Q: What does ML-r²SCAN give for the (010) surface plane of orthorhombic Ba<sub>5</sub>Ta<sub>4</sub>O<sub>15</sub> (barium tantalum oxide) (space group Cmm2)?
A: The ionization energy is 6.07 eV.